Machine-learning estimates, not calculations

[ML-HSE06] ordered Hf0.5Zr0.5O2 [Pc, #7], substitutional iron impurity at the hafnium site paired with beryllium at an interstitial site, chemically ordered alloy (remark: shallow levels aren't counted): (+2/+1) level relative to the valence band maximum = 0.72 eV
[ML-estimated HSE06] corundum (Al2O3), substitutional iron impurity at the aluminum site paired with a substitutional iron impurity at the aluminum site (remark: shallow levels aren't counted): (-1/-2) level relative to the valence band maximum = 4.77 eV
[estimated HSE06] tetragonal SrTiO3 [I4/mcm], Na on Sr's site next to interstitial N (remark: shallow levels aren't counted): (+2/+1) level relative to the valence band maximum = 0.78 eV
[ML-estimated HSE06] alpha-quartz GeO2 [P3121, #152], substitutional magnesium impurity at the germanium site paired with a substitutional silicon impurity at the oxygen site (remark: shallow levels aren't counted): (0/-1) level relative to the valence band maximum = 4.72 eV
[ML-predicted HSE06] Si, copper at an interstitial site paired with a silicon interstitial (remark: shallow levels aren't counted): (+1/0) level relative to the valence band maximum = 0.46 eV
[ML-estimated HSE06] hexagonal La2O3 [P-3m1], C on La's site next to P on La's site (remark: shallow levels aren't counted): (-5/-7) level relative to the valence band maximum = 5 eV
[ML-predicted HSE06] c-In2O3, substitutional arsenic impurity at the indium site paired with a substitutional gallium impurity at the indium site (remark: shallow levels aren't counted): (+2/0) level relative to the valence band maximum = 2.33 eV
[ML-estimated HSE06] InP, substitutional arsenic impurity at the indium site paired with a substitutional fluorine impurity at the phosphorus site (remark: shallow levels aren't counted): (+2/+1) level relative to the valence band maximum = 0.94 eV
[estimated HSE06] bixbyite Y2O3, substitutional lithium impurity at the yttrium site paired with a substitutional niobium impurity at the yttrium site (remark: shallow levels aren't counted): (0/-1) level relative to the valence band maximum = 4.07 eV
[ML-predicted HSE06] AlN, substitutional sulfur impurity at the nitrogen site paired with sodium at an interstitial site (remark: shallow levels aren't counted): (+2/+1) level relative to the valence band maximum = 4.59 eV
[ML-estimated HSE06] ZnO, substitutional carbon impurity at the zinc site paired with an oxygen-site vacancy (remark: shallow levels aren't counted): (+4/+2) level relative to the valence band maximum = 1.17 eV
[ML-HSE06] alpha-quartz SiO2 [P3221], interstitial Cr next to interstitial K (remark: shallow levels aren't counted): (+2/+1) level relative to the valence band maximum = 3.49 eV
[ML-predicted HSE06] baddeleyite (ZrO2), substitutional gallium impurity at the zirconium site paired with a substitutional tin impurity at the zirconium site (remark: shallow levels aren't counted): (+2/+1) level relative to the valence band maximum = 0.31 eV
[ML-predicted HSE06] beta-Ga2O3 [C2/m], Be on Ga's site next to interstitial O (remark: shallow levels aren't counted): (-1/-3) level relative to the valence band maximum = 3.87 eV
[estimated HSE06] HfSiO4 [I41/amd, #141], substitutional manganese impurity at the silicon site paired with a substitutional nickel impurity at the hafnium site (remark: shallow levels aren't counted): (0/-1) level relative to the valence band maximum = 1.75 eV
[estimated HSE06] InGaZnO4 [P2/m, #10], substitutional sodium impurity at the gallium site paired with a substitutional sodium impurity at the zinc site, chemically ordered alloy (remark: shallow levels aren't counted): (+1/0) level relative to the valence band maximum = 0.22 eV
[surrogate HSE06] rutile TiO2 [P42/mnm, #136], substitutional aluminum impurity at the titanium site paired with a substitutional hafnium impurity at the titanium site (remark: shallow levels aren't counted): (+1/0) level relative to the valence band maximum = 0.35 eV
[ML-estimated HSE06] wurtzite GaN [P63mc], C on Ga's site next to interstitial F (remark: shallow levels aren't counted): (+2/+1) level relative to the valence band maximum = 0.46 eV
[surrogate HSE06] Cu2O [Pn-3m], La on Cu's site next to interstitial vanadium (V, which isn't a vacancy) (remark: shallow levels aren't counted): (+1/0) level relative to the valence band maximum = 1.65 eV
[ML-HSE06] ceria (CeO2) [Fm-3m, #225], substitutional niobium impurity at the cerium site paired with chromium at an interstitial site (remark: shallow levels aren't counted): (+5/+4) level relative to the valence band maximum = 1.45 eV
[ML-estimated HSE06] HfO2 [Pca21], W on Hf's site next to interstitial Hf (remark: shallow levels aren't counted): (+3/+2) level relative to the valence band maximum = 3.64 eV
[surrogate HSE06] zinc-blende Si0.5Ge0.5, substitutional boron impurity at the germanium site paired with beryllium at an interstitial site, chemically ordered alloy (remark: shallow levels aren't counted): (+1/-1) level relative to the valence band maximum = 0.65 eV
[surrogate HSE06] 4H-SiC, substitutional arsenic impurity at the carbon site paired with iron at an interstitial site (remark: shallow levels aren't counted): (+2/+1) level relative to the valence band maximum = 1.53 eV
[surrogate HSE06] GaAs, substitutional sodium impurity at the gallium site paired with a substitutional nickel impurity at the gallium site (remark: shallow levels aren't counted): (-2/-3) level relative to the valence band maximum = 0.8 eV